Estimated by a model fitted to DFT

tetragonal MnIr(101) covered by CaCu5-type ThIr₅(101̄0); ML-predicted r2SCAN+rVV10; work of separation: 4.67 J m⁻²
cubic SiC₂N₄(111) covered by trigonal CaCd₂Sb₂(0001); ML-predicted r2SCAN+rVV10; work of separation: 0.87 J m⁻²
tetragonal Cu₂S(100) covered by tetragonal Sr₂TiO₄(001); ML-predicted r2SCAN+rVV10; work of separation: 0.55 J m⁻²
pyrochlore Lu₂Sn₂O₇(110) covered by monoclinic Hf₂Te(100); ML-predicted r2SCAN+rVV10 (remark: this method failed a lab check: work of separation); work of separation: 2.72 J m⁻²
orthorhombic Ba₂ZnAs₂(010) covered by tetragonal Ta₂Se(001); ML-predicted r2SCAN+rVV10 (remark: this method failed a lab check: work of separation); work of separation: 0.58 J m⁻²
hexagonal Tc(101̄1) covered by hexagonal Pd₂Si(101̄0); ML-predicted r2SCAN+rVV10; work of separation: 4.37 J m⁻²
Pt(001) bonded to MoN(101̄0); ML-predicted r2SCAN+rVV10 (remark: this method has passed no lab check, and failed one on pairs that react); work of separation: 3.39 J m⁻²
Fm-3m Rh(111) on P63/mmc Nb2GaC(0001); ML-predicted r2SCAN+rVV10; work of separation: 6.04 J m⁻²
tetragonal FePt(001) covered by WC-type MoP(101̄0); ML-predicted r2SCAN+rVV10; work of separation: 4.33 J m⁻²
Ruddlesden-Popper Ba₂ZrS₄(001) covered by tetragonal W₅Si₃(100); ML-predicted r2SCAN+rVV10 (remark: this method failed a lab check: work of separation); work of separation: 1.33 J m⁻²
orthorhombic Ru₄Si₃(001) covered by hexagonal TiB₂(0001); ML-predicted r2SCAN+rVV10; work of separation: 5.46 J m⁻²
hexagonal TaB₂(101̄1) covered by rhombohedral Bi(011̄2); ML-predicted r2SCAN+rVV10; work of separation: 1.28 J m⁻²